Estimates for ideal, clean interfaces

We ran surrogate r²SCAN+rVV10 on W (110)/spinel-structured MgAl2O4 (001) (remark: this method failed a lab check: a work of adhesion's change between two substrates) and found that its work of separation (WoS) is 1.15 J m-2.
We ran surrogate r²SCAN+rVV10 on F-43m AlAs(110) on I-42d CuInS2(101) and found that its work of interfacial separation is 0.97 J m-2.
We ran surrogate r²SCAN+rVV10 on C2/c Cu6Sn5(001) on P4/nmm HfSiS(001) and found that its work of interfacial separation is 0.7 J m-2.
We ran surrogate r²SCAN+rVV10 on the R-3m Y2C (0001)/P-43m Cu3VS4 (110) interface (remark: this method failed a lab check: work of separation) and found that its work of interfacial separation is 2.22 J m-2.
When P4/mmm CuAu(101) on P-3m1 Ag2F(10-10) is calculated with surrogate r²SCAN+rVV10, the work of interfacial separation is 1.57 J m-2.
We ran surrogate r²SCAN+rVV10 on the Immm CsS (101)/Fm-3m KF (100) interface and found that its work of interfacial separation is 0.19 J m-2.
When Ru(0001) on C-ended Ti3AlC(001) (antiperovskite structure) is calculated with surrogate r²SCAN+rVV10 (remark: this method has passed no lab check, and failed one on pairs that react), the work of separation (WoS) is 4.51 J m-2.
When the Pm-3m ScPt (111)/Pm-3m HoRh (100) interface is calculated with surrogate r²SCAN+rVV10, the work of interfacial separation is 3.79 J m-2.
When Pbcn W2C(010) on P6/mmm ThNi2(0001) is calculated with surrogate r²SCAN+rVV10, the work of interfacial separation is 5.01 J m-2.
We ran surrogate r²SCAN+rVV10 on P6/mmm NbB2(10-11) on F-43m BeS(110) (remark: this method failed a lab check: work of separation) and found that its work of interfacial separation is 0.77 J m-2.
When I4/mmm TiAl3(112) on Fm-3m HgF2(110) is calculated with surrogate r²SCAN+rVV10 (remark: this method failed a lab check: work of separation), the work of interfacial separation is 3.86 J m-2.
We ran surrogate r²SCAN+rVV10 on the Pm-3m LaPb3 (100)/F-43m BN (100) interface (remark: this method failed a lab check: work of separation) and found that its work of interfacial separation is 1.89 J m-2.
We ran surrogate r²SCAN+rVV10 on Ca(001) on B-ended MgB2(0001) (aluminium diboride structure) (remark: this method has passed no lab check, and failed one on pairs that react) and found that its work of separation (WoS) is 3.44 J m-2.
When the R-3c LaAlO3 (01-12)/Pna21 ZnGeN2 (010) interface is calculated with surrogate r²SCAN+rVV10, the work of interfacial separation is 2.1 J m-2.
When Nb(110) on LiTaO3(11−20) (lithium niobate structure) is calculated with surrogate r²SCAN+rVV10 (remark: this method failed a lab check: a work of adhesion's change between two substrates), the work of separation (WoS) is 2.32 J m-2.
We ran surrogate r²SCAN+rVV10 on the Im-3m Cr (110)/R-3m RbTbSe2 (10-14) interface (remark: this method failed a lab check: work of separation) and found that its work of interfacial separation is 1.37 J m-2.
We ran surrogate r²SCAN+rVV10 on Pbcn W2C(101) on P63mc CuI(10-10) (remark: this method failed a lab check: work of separation) and found that its work of interfacial separation is 1.77 J m-2.
When the Pm-3m MgPd (110)/Fm-3m LaH2 (110) interface is calculated with surrogate r²SCAN+rVV10, the work of interfacial separation is 1.37 J m-2.
When Pm-3m TmAu(111) on R-3m PtCoO2(11-20) is calculated with surrogate r²SCAN+rVV10, the work of interfacial separation is 3.66 J m-2.
We ran surrogate r²SCAN+rVV10 on the R-3m YOF (0001)/R-3m NaErS2 (0001) interface and found that its work of interfacial separation is 0.36 J m-2.
We ran surrogate r²SCAN+rVV10 on Cmcm ZrGe2(010) on F-43m SiC(100) (remark: this method failed a lab check: work of separation) and found that its work of interfacial separation is 4.07 J m-2.
We ran surrogate r²SCAN+rVV10 on the P213 RhSi (100)/P4/nmm LaSF (001) interface (remark: this method failed a lab check: work of separation) and found that its work of interfacial separation is 1.11 J m-2.
When the R-3m PtCoO2 (0001)/P-3m1 Ba5Nb4O15 (0001) interface is calculated with surrogate r²SCAN+rVV10 (remark: this method failed a lab check: work of separation), the work of interfacial separation is 1.93 J m-2.
When the I4/mmm Gd2BiO2 (001)/P4/mmm FePt (001) interface is calculated with surrogate r²SCAN+rVV10, the work of interfacial separation is 3.49 J m-2.